# Predictions of a model fitted to DFT for materials that may not exist (not first-principles results)

crystal, theory, remark, result
a-Sr0.8Ti0.2O1.2 in contact with single-layer WSe2, ML-r²SCAN with hybrid band edges, a learned potential made the glass; this method failed a lab check, conduction band discontinuity (Sr0.8Ti0.2O1.2 relative to WSe2) 2.9 eV
amorphous Si0.9Mg0.1O1.16N0.5 on 4H-SiC, ML-r²SCAN with hybrid band edges, a learned potential made the glass; this method failed a lab check, conduction band discontinuity (Si0.9Mg0.1O1.16N0.5 relative to 4H-SiC) 2.4 eV
a-Ga0.5Zr0.5O0.7N0.7 in contact with Si, ML-r²SCAN with hybrid band edges, a learned potential made the glass; this method failed a lab check, conduction band discontinuity (Ga0.5Zr0.5O0.7N0.7 relative to Si) 0.4 eV
amorphous La0.7Ba0.3O1.35 on Si, ML-r²SCAN with hybrid band edges, a learned potential made the glass; this method failed a lab check, conduction band discontinuity (La0.7Ba0.3O1.35 relative to Si) 1.4 eV
a-Nb0.8Si0.2O2.4 in contact with Ge, ML-r²SCAN with hybrid band edges, a learned potential made the glass; this method failed a lab check, conduction band discontinuity (Nb0.8Si0.2O2.4 relative to Ge) 1.2 eV
a-In0.6P0.4O0.85B0.37 in contact with SiGe, ML-r²SCAN with hybrid band edges, a learned potential made the glass; this method failed a lab check, conduction band discontinuity (In0.6P0.4O0.85B0.37 relative to SiGe) 0.8 eV
a-Ti0.6Sn0.4O2 in contact with Ge, ML-r²SCAN with hybrid band edges, a learned potential made the glass; this method failed a lab check, conduction band discontinuity (Ti0.6Sn0.4O2 relative to Ge) 1.0 eV
a-B0.9Ba0.1O1.45 in contact with 4H-SiC, ML-r²SCAN with hybrid band edges, a learned potential made the glass; this method failed a lab check, conduction band discontinuity (B0.9Ba0.1O1.45 relative to 4H-SiC) 2.9 eV
a-Ta0.7Ni0.3O2.05 in contact with 4H-SiC, ML-r²SCAN with hybrid band edges, a learned potential made the glass; this method failed a lab check, conduction band discontinuity (Ta0.7Ni0.3O2.05 relative to 4H-SiC) 0.5 eV
a-ZnO0.86N0.1 in contact with GaAs, ML-r²SCAN with hybrid band edges, a learned potential made the glass; this method failed a lab check, conduction band discontinuity (Zn1O0.86N0.1 relative to GaAs) -0.6 eV
a-In0.7B0.3O1.09N0.27 in contact with single-layer MoTe2, ML-r²SCAN with hybrid band edges, a learned potential made the glass; this method failed a lab check, conduction band discontinuity (In0.7B0.3O1.09N0.27 relative to MoTe2) -0.5 eV
a-Y0.7Ti0.3O1.41N0.16 in contact with 3C-SiC, ML-r²SCAN with hybrid band edges, a learned potential made the glass; this method failed a lab check, conduction band discontinuity (Y0.7Ti0.3O1.41N0.16 relative to 3C-SiC) 2.0 eV
a-Al0.9Hf0.1O1.33N0.15 in contact with single-layer WSe2, ML-r²SCAN with hybrid band edges, a learned potential made the glass; this method failed a lab check, conduction band discontinuity (Al0.9Hf0.1O1.33N0.15 relative to WSe2) 1.4 eV
a-Ta0.9Ga0.1Po2.4 in contact with 4H-SiC, ML-r²SCAN with hybrid band edges, a learned potential made the glass; this method failed a lab check, conduction band discontinuity (Ta0.9Ga0.1Po2.4 relative to 4H-SiC) 0.4 eV
a-Hf0.6P0.4O1.6N0.4 in contact with GaN, ML-r²SCAN with hybrid band edges, a learned potential made the glass; this method failed a lab check, conduction band discontinuity (Hf0.6P0.4O1.6N0.4 relative to GaN) 2.5 eV
a-Hf0.7Sc0.3O1.13N0.48 in contact with 3C-SiC, ML-r²SCAN with hybrid band edges, a learned potential made the glass; this method failed a lab check, conduction band discontinuity (Hf0.7Sc0.3O1.13N0.48 relative to 3C-SiC) 1.8 eV
a-Tb0.6Ga0.4O1.5 in contact with InAs, ML-r²SCAN with hybrid band edges, a learned potential made the glass; this method failed a lab check; 4f levels left out, conduction band discontinuity (Tb0.6Ga0.4O1.5 relative to InAs) 2.6 eV
amorphous Al0.8N0.2O1.7 on GaN, ML-r²SCAN with hybrid band edges, a learned potential made the glass; this method failed a lab check, conduction band discontinuity (Al0.8N0.2O1.7 relative to GaN) 2.7 eV
a-Ba0.9Lu0.1O1.05 in contact with single-layer WS2, ML-r²SCAN with hybrid band edges, a learned potential made the glass; this method failed a lab check, conduction band discontinuity (Ba0.9Lu0.1O1.05 relative to WS2) 2.6 eV
a-Ca2La2O5 in contact with InAs, ML-r²SCAN with hybrid band edges, a learned potential made the glass; this method failed a lab check, conduction band discontinuity (Ca2La2O5 relative to InAs) 3.1 eV
amorphous Ge0.6Al0.4O1.1N0.47 on InSb, ML-r²SCAN with hybrid band edges, a learned potential made the glass; this method failed a lab check, conduction band discontinuity (Ge0.6Al0.4O1.1N0.47 relative to InSb) 2.2 eV
amorphous Al0.5Ta0.5O1.71N0.19 on monolayer WS2, ML-r²SCAN with hybrid band edges, a learned potential made the glass; this method failed a lab check, conduction band discontinuity (Al0.5Ta0.5O1.71N0.19 relative to WS2) 1.0 eV
a-La0.9Sc0.1O1.5 in contact with AlGaAs2, ML-r²SCAN with hybrid band edges, a learned potential made the glass; this method failed a lab check, conduction band discontinuity (La0.9Sc0.1O1.5 relative to AlGaAs2) 1.3 eV
a-Pr0.7Y0.3O1.5 in contact with 4H-SiC, ML-r²SCAN with hybrid band edges, a learned potential made the glass; this method failed a lab check; 4f levels left out, conduction band discontinuity (Pr0.7Y0.3O1.5 relative to 4H-SiC) -0.2 eV
a-Si0.8Sc0.2O1.63N0.18 in contact with Si, ML-r²SCAN with hybrid band edges, a learned potential made the glass; this method failed a lab check, conduction band discontinuity (Si0.8Sc0.2O1.63N0.18 relative to Si) 2.5 eV
a-Pr2Zr2O7 in contact with GaN, ML-r²SCAN with hybrid band edges, a learned potential made the glass; this method failed a lab check; 4f levels left out, conduction band discontinuity (Pr2Zr2O7 relative to GaN) 1.6 eV
a-Zr0.6La0.4O1.8 in contact with GaN, ML-r²SCAN with hybrid band edges, a learned potential made the glass; this method failed a lab check, conduction band discontinuity (Zr0.6La0.4O1.8 relative to GaN) 1.6 eV
a-Mg0.8Sc0.2O1.1 in contact with GaN, ML-r²SCAN with hybrid band edges, a learned potential made the glass; this method failed a lab check, conduction band discontinuity (Mg0.8Sc0.2O1.1 relative to GaN) 1.1 eV
amorphous Ba0.7Ti0.3O1.3 on GaN, ML-r²SCAN with hybrid band edges, a learned potential made the glass; this method failed a lab check, conduction band discontinuity (Ba0.7Ti0.3O1.3 relative to GaN) 1.5 eV
amorphous B0.8Zn0.2O1.4 on monolayer WS2, ML-r²SCAN with hybrid band edges, a learned potential made the glass; this method failed a lab check, conduction band discontinuity (B0.8Zn0.2O1.4 relative to WS2) 2.2 eV
amorphous Ca0.9Sn0.1O1.13Sc0.28 on GaN, ML-r²SCAN with hybrid band edges, a learned potential made the glass; this method failed a lab check, conduction band discontinuity (Ca0.9Sn0.1O1.13Sc0.28 relative to GaN) 0.9 eV
a-Hf0.7Ge0.3O1.71N0.19 in contact with 4H-SiC, ML-r²SCAN with hybrid band edges, a learned potential made the glass; this method failed a lab check, conduction band discontinuity (Hf0.7Ge0.3O1.71N0.19 relative to 4H-SiC) 0.7 eV